Estimates from a network trained on simulations for real and hypothetical materials.

Q: What does ML-r²SCAN+rVV10 give for Ta2MoHf6 (space group Cm)?
A: The states at Fermi level with spin-orbit coupling is 1.0 per eV per atom.

Q: What does ML-r²SCAN+rVV10 give for the L10 NbIr(101)/hexagonal MoSe2(0001) interface?
A: The interface dipole is -0.2 eV.

Q: What does ML-r²SCAN+rVV10 give for Fm-3m ThSe(100) on P-62m Pd2Si(0001)?
A: The shortest distance across is 2.7 Å.

Q: What does ML-r²SCAN give for Sc2Ni3Ge (space group R-3m, No. 166)?
A: The absorption of a small sphere in water (400 to 700 nm) is 18 μm²/μm³.

Q: What does ML-r²SCAN give for Sc3O2F5 (space group Pnma, No. 62)?
A: The zero point energy is 62 meV/atom.

Q: What does ML-r²SCAN with HSE06 band edges give for a Ga dopant on a B site in indium(III) borate (space group R-3c, No. 167) (Δμ at the growth limit of lowest defect ΔHf) (remark: further charges may be stable)?
A: The formation energy with Fermi level at valence band top (charge +1) is 0.5 eV.

Task: estimate the ML-r²SCAN result for Nb2HfTa8 (space group R-3m, No. 166).
Answer: interband ε2 (2 eV) 9

Task: estimate the ML-r²SCAN+rVV10 with HSE06 band edges result for an orthorhombic Y4C5(010) contact on mullite-type Bi2Ga4O9(001) (remark: this method failed a lab check).
Answer: hole barrier 3.2 eV